Calculated results with some random noise added

A magnesium-for-silicon substitution adjacent to interstitial copper in alpha-quartz silicon(IV) oxide was studied in approximate HSE06 (remark: Mg_Si–Cu_i(+1) can rearrange into a lower defect; Mg_Si–Cu_i can rearrange into a lower defect; the host may rearrange around Mg_Si(0)), where its binding energy Eb (Mg_Si⁰ + Cuᵢ¹⁺ ⇌ (Mg_Si-Cuᵢ)¹⁺, positive means attraction) equals 2.98 eV.

A silicon-for-hafnium substitution adjacent to a tantalum-for-hafnium substitution in ferroelectric orthorhombic hafnium dioxide was studied in approximate HSE06, where its binding energy Eb (neutral defects, positive means attraction) equals 0.09 eV.